ML-r²SCAN shifted to the HSE06 gap + SOC predicts that Sc2S3 [P-1] has a refractive index at 589 nm of 2.9.

ML-r²SCAN+rVV10 gives Mg$_{4}$Ni$_{4}$GeCu$_{3}$ [P$\bar{4}$3m] a DOS(E$_{F}$) of 0.47 per eV per atom.